# Machine-learning estimates (not simulated directly)

B$_{21}$C$_{2}$ (space group C2/m), neutral missing B atom (V$_\text{B}$), B-rich
functional: ML-DFT-r2SCAN
formation energy E$_{f}$: 1.82 eV

CdMg$_{7}$O$_{8}$ (space group P3m1)
functional: ML-DFT-r2SCAN
effective mass of a hole (m*$_{h}$): 2.99 mₑ

Al (space group I4/mmm), dilute Ba solute
functional: ML-DFT-r2SCAN
heat of solution with respect to the pure elemental solute: 2.76 eV

C (space group P6$_{3}$/mmc), zinc dissolved at low concentration
functional: ML-r2SCAN+rVV10
heat of solution with respect to the pure elemental solute: 6.96 eV

film of Hf(10$\bar{1}$0) (P6$_{3}$/mmc) on Na$_{2}$O(111) (Fm$\bar{3}$m)
functional: ML-r2SCAN+rVV10 with HSE06 band edges
remark: this method failed a lab check
Schottky barrier to the conduction band: 0.74 eV

Mo(100) (Im$\bar{3}$m) covered by SrN$_{2}$O$_{6}$(110) (Pa$\bar{3}$)
functional: ML-r2SCAN+rVV10
remark: this method failed a lab check
work of separation per unit area: 3.16 J m⁻²

amorphous 78.7SiO$_{2}$–12.4B$_{2}$O$_{3}$–9CaO (mol%)
functional: ML-r2SCAN with HSE06's shift
remark: a learned potential made the glass; this method failed a lab check
predicted optical band gap (Tauc): 7.42 eV

amorphous La44Si39Mg17 oxide
functional: ML-r2SCAN+rVV10
remark: a learned potential made the glass
volumetric mass density: 4.62 g/cm3

hydrogen in aluminum at 550 K
functional: ML-DFT-r2SCAN
free energy change per solute atom on segregation from the bulk to grain boundaries: -0.20 eV

Sc$_{4}$AuNi$_{2}$ (space group R$\bar{3}$m)
functional: ML-DFT-r2SCAN
bulk elastic modulus: 94 GPa

Ta5Se4 (space group I4/m), (110) surface
functional: an ML model of the study of adsorption in HSE06 (starting from r2SCAN's structures)
energy of hydrogen adsorption with the Heyd–Scuseria–Ernzerhof (HSE06) functional: -0.05 eV

Na$_{2}$GaCoSn$_{4}$O$_{8}$ (space group I$\bar{4}$2m)
functional: ML-DFT-r2SCAN
optical dielectric constant calculated with r2SCAN: 5.28